## a-B22C30N19H29 (at.%, mass density 2.591 g cm⁻³)
ML-r2SCAN+rVV10 results
remark: a learned potential made the glass
formation energy: -0.08 eV/atom